Estimated by a model fitted to DFT

Pt2Si3(0001)/HfSi(001) by ML-predicted r2SCAN+rVV10 → work of separation 3.1 J m-2
Ru5Si3(010)/Zr2Ni(101) by ML-predicted r2SCAN+rVV10 → work of separation 4.7 J m-2